The following values are all machine-learning estimates of the named functional's results, rather than calculations or measurements. Some random noise has been added.

When O at an interstitial site at the interface of SiGe(001) with an overlayer of Ta2Si (remark: an idealized interface) is treated with ML-r2SCAN, the segregation energy (final minus initial energy as the dopant leaves the semiconductor interior for the best interface site) is about -0.4 eV.
For the interface segregation energy (referenced to the dopant inside the semiconductor, negative if the best interface site attracts it) for an interface between ScNi2Ga (relaxed from COD 1523490) and Si(111) containing a single Al interstitial (remark: an idealized interface), the ML-r2SCAN value is -2.2 eV.
Evaluating the bulk-to-interface segregation energy for interstitial Ru at the buried interface of amorphous Y0.8Ta0.2O1.7-covered SiGe3(001) (remark: an idealized interface; a learned potential made the glass) with ML-r2SCAN gives about -0.22 eV.
For Zn at an interstitial site at the interface of Na on Si(110) (remark: an idealized interface), ML-r2SCAN gives the energy of segregation (dopant at the optimal interface site minus dopant in the semiconductor) as -2.32 eV.
The ML-r2SCAN interface segregation energy for a single Al atom replacing Ge at the buried interface of RhSi-covered Ge(110) (remark: an idealized interface) is -1.80 eV.
If ML-r2SCAN is used for the NbAl3/Si(001) heterointerface hosting the C-on-Si substitution (remark: an idealized interface), the resulting bulk-to-interface segregation energy is about 0.0 eV.
Next is an interstitial Mn atom at the interface that Ge(111) forms with Lu3Si5 (remark: an idealized interface), where ML-r2SCAN puts the minimum segregation energy (interface minus semiconductor interior, at the most favourable site) at about -2.9 eV.
The ML-r2SCAN segregation energy for the amorphous Sc0.9Al0.1O1.5/Si(001) interface with B occupying one Si site (remark: an idealized interface; a learned potential made the glass) is about -0.36 eV.
The predicted interface segregation energy (referenced to the dopant inside the semiconductor, negative if the best interface site attracts it) for Zn occupying one Ge site at the Ti2Pd (relaxed from COD 1522585)/Ge(111) interface (remark: an idealized interface), using ML-r2SCAN, is about -1.2 eV.
System: the Mg-on-Si substitution at the Si(001) face beneath a layer of amorphous In0.8Nb0.2O1.7 (remark: an idealized interface; a learned potential made the glass); functional: ML-r2SCAN; dopant segregation energy: about -0.8 eV.
Result for an interface between Pd (fcc) and SiGe(001) containing Al on a host lattice site (remark: an idealized interface), ML-r2SCAN level, best-site segregation energy: -1.3 eV.
Our ML-r2SCAN estimate of the best-site segregation energy for a single Nb interstitial placed at the Sr-on-Ge(001) interface (remark: an idealized interface) is -2.41 eV.
The ML-r2SCAN result for the interfacial segregation energy (energy at the preferred interface site, taking the semiconductor interior as zero) of the Mn interstitial at the boundary between Si(110) and a film of HfGe (FeB type) (remark: an idealized interface) is about -3.09 eV.
